Machine-learning estimates for real and hypothetical materials.

Formula  Symmetry  Theory  Estimated bandgap [eV]
Sr₁₁Cd₆Sb₁₂  C2/m  ML-G0W0 with spin-orbit coupling  0.73
Ba2H3Al5O11  C2  ML-HSE06  6.13
K2Ga2Sb2O7  P-3  ML-HSE06  4.35
HgO₂ (mercury peroxide)  Pbca  ML-HSE06  1.76
Bi₂Se₂Te  R-3m  ML-HSE06 with spin-orbit coupling  0.35
Cd₁₂Zn₃TcS₁₆  I-43m  ML-HSE06  1.72
C₁₂H₁₉N₃O₄  Pc  ML-HSE06  4.51
NaCa₂Ga₂N₂F  Cmcm  ML-HSE06  0.00
Mg₂Sn₃Se₈  P2₁3  ML-HSE06  1.33
Hf₃V₂N₄  C2/m  ML-HSE06  0.00
Y₅AlTe₅  C2/m  ML-HSE06  0.00
LaYO₃ (lanthanum yttrium oxide)  R-3  ML-HSE06  5.70
Sn₂TeBr₂  R-3m  ML-HSE06  1.46
Cs₃MnPb₄  Pmmn  ML-HSE06  0.50
chrisstanleyite (Ag₂Pd₃Se₄)  -  ML-HSE06  0.14
Na₂PdC₂  P-3m1  ML-HSE06  1.69